Estimated by a model fitted to DFT

## hexagonal BN, (B_N–Cd_B) defect complex
ML-predicted HSE06 hybrid DFT results
Eb (B_N^+ + Cd_B^+ + h⁺ ⇌ (B_N-Cd_B)^3+, isolated defects minus complex): 4.85 eV

## monoclinic Ga2O3, (Be_Ga–F_i) defect complex
surrogate HSE06 hybrid DFT results
Eb (Be_Ga^- + F_i^0 ⇌ (Be_Ga-F_i)^-, isolated defects minus complex): 0.62 eV

## AsGa, (As_Ga–In_Ga) defect complex
estimated HSE06 hybrid DFT results
Eb (Fermi energy at the valence band edge, isolated defects minus complex): 0.01 eV

## cubic AsB, (Al_B–F_i) defect complex
ML-predicted HSE06 hybrid DFT results
Eb (neutral defects, isolated defects minus complex): 0.41 eV

## monoclinic O2Zr [P2_1/c, #14], (Re_Zr–Y_Zr) defect complex
surrogate HSE06 hybrid DFT results
Eb (Re_Zr^+ + Y_Zr^- ⇌ (Re_Zr-Y_Zr)^0, isolated defects minus complex): 0.32 eV

## Si, (Au_Si–N_i) defect complex
surrogate HSE06 hybrid DFT results
Eb (neutral defects, isolated defects minus complex): 1.46 eV

## ferroelectric orthorhombic HfO2, (Ti_Hf–Li_i) defect complex
surrogate HSE06 hybrid DFT results
Eb (Fermi energy at mid-gap, isolated defects minus complex): 0.38 eV

## wurtzite BeO [P63mc], In on Be's site next to interstitial O
surrogate HSE06 hybrid DFT results
Eb (neutral defects, isolated defects minus complex): 3.44 eV

## Ge, (C_Ge–Mn_i) defect complex
ML-HSE06 hybrid DFT results
Eb (C_Ge^0 + Mn_i^2+ ⇌ (C_Ge-Mn_i)^2+, isolated defects minus complex): 0.12 eV

## 3C-CSi [F-43m, #216], (Ag_C–Mn_i) defect complex
surrogate HSE06 hybrid DFT results
Eb (Fermi energy at the valence band edge, isolated defects minus complex): 0.72 eV

## GaP, (Hf_Ga–K_i) defect complex
ML-HSE06 hybrid DFT results
Eb (neutral defects, isolated defects minus complex): -0.07 eV

## α-Al2O3 [R-3c, #167], (C_O–S_O) defect complex
estimated HSE06 hybrid DFT results
Eb (C_O^2+ + S_O^0 ⇌ (C_O-S_O)^2+, isolated defects minus complex): 1.89 eV

## rhombohedral AlLaO3, (Zn_Al–Zn_Al) defect complex
ML-predicted HSE06 hybrid DFT results
Eb (Fermi energy at mid-gap, isolated defects minus complex): -0.13 eV

## HfSiO4 [I41/amd], S on O's site next to Sn on Hf's site
ML-HSE06 hybrid DFT results
Eb (S_O^4+ + Sn_Hf^0 ⇌ (S_O-Sn_Hf)^4+, isolated defects minus complex): 0.53 eV

## GaN, (Li_Ga–Sn_Ga) defect complex
surrogate HSE06 hybrid DFT results
Eb (Li_Ga^- + Sn_Ga^+ ⇌ (Li_Ga-Sn_Ga)^0, isolated defects minus complex): 0.63 eV

## c-In2O3, (As_O–F_i) defect complex
surrogate HSE06 hybrid DFT results
Eb (As_O^3+ + F_i^- ⇌ (As_O-F_i)^2+, isolated defects minus complex): 1.57 eV

## hexagonal La2O3 [P-3m1], Ge on La's site next to interstitial Ni
ML-predicted HSE06 hybrid DFT results
Eb (Ge_La^3- + Ni_i^- ⇌ (Ge_La-Ni_i)^4-, isolated defects minus complex): 1.09 eV

## cubic O3Sc2 [Ia-3, #206], (As_O–N_O) defect complex
ML-predicted HSE06 hybrid DFT results
Eb (neutral defects, isolated defects minus complex): 1.86 eV

## MgO, (Li_Mg–N_i) defect complex
surrogate HSE06 hybrid DFT results
Eb (Li_Mg^- + N_i^+ ⇌ (Li_Mg-N_i)^0, isolated defects minus complex): 1.19 eV

## 2H-MoS2 [P63/mmc], Hf on Mo's site next to Ti on Mo's site
surrogate HSE06 hybrid DFT results
Eb (Fermi energy at the valence band edge, isolated defects minus complex): 0.17 eV

## AlN, (Li_i–Li_i) defect complex
surrogate HSE06 hybrid DFT results
Eb (neutral defects, isolated defects minus complex): 1.63 eV

## anatase O2Ti, (Ga_Ti–Si_Ti) defect complex
ML-estimated HSE06 hybrid DFT results
Eb (neutral defects, isolated defects minus complex): 0.32 eV

## CuAu-I ordered As2GaIn [P-4m2, #115], (Cl_As–Be_i) defect complex, ordered alloy phase
ML-predicted HSE06 hybrid DFT results
Eb (Cl_As^0 + Be_i^2+ + 2 e⁻ ⇌ (Cl_As-Be_i)^0, isolated defects minus complex): 0.72 eV

## β-N4Si3 [P6_3/m, #176], (Ag_Si–B_Si) defect complex
estimated HSE06 hybrid DFT results
Eb (Ag_Si^- + B_Si^- ⇌ (Ag_Si-B_Si)^2-, isolated defects minus complex): 0.19 eV